Surrogate-model predictions

Q: What does surrogate r2SCAN+rVV10 give for rhombohedral lanthanum aluminate (10-14) with a niobium-tin(110) overlayer (remark: this method failed a lab check: work of separation)?
A: The interfacial work of separation is 2.14 J/m2.

Q: What does surrogate r2SCAN+rVV10 give for I4/mmm Ba2PbO4(112) on P-3m1 ZrS2(0001)?
A: The interfacial work of separation is 0.34 J/m2.

Task: estimate the surrogate r2SCAN+rVV10 result for Sr3SnO(100) with a nickel arsenide (10-10) overlayer.
Answer: interfacial work of separation 1.82 J/m2

Task: estimate the surrogate r2SCAN+rVV10 result for ruthenium dioxide (110) with a tantalum hemicarbide (01-11) overlayer.
Answer: interfacial work of separation 3.65 J/m2

Q: What does surrogate r2SCAN+rVV10 give for gadolinium orthogallate (100) with a Si3Ge(112) [diamond structure (110)] overlayer?
A: The interfacial work of separation is 1.99 J/m2.

Task: estimate the surrogate r2SCAN+rVV10 result for zinc silicon nitride (010) with a KPrO2(10-14) overlayer.
Answer: interfacial work of separation 1.59 J/m2

Task: estimate the surrogate r2SCAN+rVV10 result for beryllium sulfide (111)B with a manganese telluride (0001) overlayer.
Answer: interfacial work of separation 0.41 J/m2

Q: What does surrogate r2SCAN+rVV10 give for ruthenium(0001) with a niobium diantimonide (10-1) overlayer?
A: The interfacial work of separation is 2.55 J/m2.

Task: estimate the surrogate r2SCAN+rVV10 result for lanthanum antimonide (100) with a hafnium diboride (10-11) overlayer.
Answer: interfacial work of separation 2.17 J/m2

Task: estimate the surrogate r2SCAN+rVV10 result for P-3m1 PtSe2(0001) on Pn-3m SiC2N4(110) (remark: this method failed a lab check: work of separation).
Answer: interfacial work of separation 0.15 J/m2

Task: estimate the surrogate r2SCAN+rVV10 result for platinum monogermanide (001) with a titanium aluminide (110) overlayer.
Answer: interfacial work of separation 3.02 J/m2

Task: estimate the surrogate r2SCAN+rVV10 result for P42/mnm TaO2(110) on Pm-3m SmRh(110).
Answer: interfacial work of separation 2.38 J/m2

Q: What does surrogate r2SCAN+rVV10 give for AlInP2(100) [zincblende (110)] with a germanium nitride (10-10) overlayer?
A: The interfacial work of separation is 2.33 J/m2.

Task: estimate the surrogate r2SCAN+rVV10 result for AlGaN2(100) [wurtzite (11-20)] with a Ru2Si(010) overlayer (remark: this method failed a lab check: work of separation).
Answer: interfacial work of separation 2.57 J/m2

Task: estimate the surrogate r2SCAN+rVV10 result for lithium iodide (111) with an aluminum carbide (0001) overlayer.
Answer: interfacial work of separation 0.37 J/m2

Task: estimate the surrogate r2SCAN+rVV10 result for Fd-3m YRh2(111) on I4/mmm Pt2Si(101).
Answer: interfacial work of separation 3.36 J/m2

Q: What does surrogate r2SCAN+rVV10 give for germanium monosulfide (100) with a vanadium nitride (100) overlayer (remark: this method failed a lab check: work of separation)?
A: The interfacial work of separation is 0.75 J/m2.

Q: What does surrogate r2SCAN+rVV10 give for Ca4P2O(001) with a copper indium oxide (01-12) overlayer?
A: The interfacial work of separation is 1.22 J/m2.

Q: What does surrogate r2SCAN+rVV10 give for diniobium carbide (100) with a zirconium(10-10) overlayer?
A: The interfacial work of separation is 5.48 J/m2.

Q: What does surrogate r2SCAN+rVV10 give for lithium sulfide (110) with a cobalt chromite (110) overlayer?
A: The interfacial work of separation is 1.52 J/m2.

Task: estimate the surrogate r2SCAN+rVV10 result for hexagonal cadmium sulfide (10-10) with a titanium silicon carbide (0001) overlayer (remark: this method failed a lab check: work of separation).
Answer: interfacial work of separation 2.56 J/m2

Task: estimate the surrogate r2SCAN+rVV10 result for monoclinic molybdenum dioxide (100) with a VIr3(111) overlayer.
Answer: interfacial work of separation 2.88 J/m2

Task: estimate the surrogate r2SCAN+rVV10 result for Pb(001) on BaF2(111) (fluorite structure) (remark: this method failed a lab check: a work of adhesion's change between two substrates).
Answer: interfacial work of separation 0.26 J/m2

Task: estimate the surrogate r2SCAN+rVV10 result for AgLaOS(001) with an yttrium platinum antimonide (100) overlayer.
Answer: interfacial work of separation 1.74 J/m2

Q: What does surrogate r2SCAN+rVV10 give for barium zinc oxysulfide (110) with a copper(110) overlayer (remark: this method failed a lab check: work of separation)?
A: The interfacial work of separation is 1.66 J/m2.

Task: estimate the surrogate r2SCAN+rVV10 result for Im-3m Ta(110) on P42/mnm MgTa2O6(100) (remark: this method failed a lab check: work of separation).
Answer: interfacial work of separation 2.09 J/m2

Q: What does surrogate r2SCAN+rVV10 give for Fm-3m SrO(100) on Fm-3m NaBr(110)?
A: The interfacial work of separation is 0.37 J/m2.

Q: What does surrogate r2SCAN+rVV10 give for lead telluride (110) with a Ta5B6(010) overlayer (remark: this method failed a lab check: work of separation)?
A: The interfacial work of separation is 1.35 J/m2.

Q: What does surrogate r2SCAN+rVV10 give for pentatungsten trisilicide (100) with an YNi2(100) overlayer?
A: The interfacial work of separation is 3.13 J/m2.

Q: What does surrogate r2SCAN+rVV10 give for platinum(111) on an aluminum fluoride (10−10) (rhombohedral trifluoride structure) substrate (remark: this method failed a lab check: a work of adhesion's change between two substrates)?
A: The interfacial work of separation is 0.28 J/m2.

Q: What does surrogate r2SCAN+rVV10 give for Ti3AlN(110) with a LaRu2(100) overlayer?
A: The interfacial work of separation is 4.3 J/m2.

Q: What does surrogate r2SCAN+rVV10 give for cobalt monoboride (210) with a SRO(010) overlayer?
A: The interfacial work of separation is 2.54 J/m2.